Surrogate-model predictions

| Crystal | Method | Remark | Work of interfacial separation [J m⁻²] |
|---|---|---|---|
| hexagonal MnBi(10-10)/hexagonal TiB2(10-12) | ML-estimated r2SCAN+rVV10 | - | 2.23 |
| cubic LaSe(100)/D03 LaMg3(100) | ML-estimated r2SCAN+rVV10 | - | 0.97 |
| β-Mn-type Mo3Al2C(100)/orthorhombic antiperovskite Sr3SiO(010) | ML-estimated r2SCAN+rVV10 | this method failed a lab check: work of separation | 2.16 |
| B2 YAg(100)/orthorhombic Hf3AlN(021) | ML-estimated r2SCAN+rVV10 | - | 2.92 |
| P4/mbm Nb3B2(100) on F-43m GaN(100) | ML-estimated r2SCAN+rVV10 | this method failed a lab check: work of separation | 4.82 |
| bcc W(110)/orthorhombic PbCl2(001) | ML-estimated r2SCAN+rVV10 | this method failed a lab check: work of separation | 0.93 |
| P6/mmm SrAg5(0001) on I4/mcm CuAl2(211) | ML-estimated r2SCAN+rVV10 | - | 2.08 |
| cubic SrMg(111)/orthorhombic Ni2Ge(001) | ML-estimated r2SCAN+rVV10 | - | 2.86 |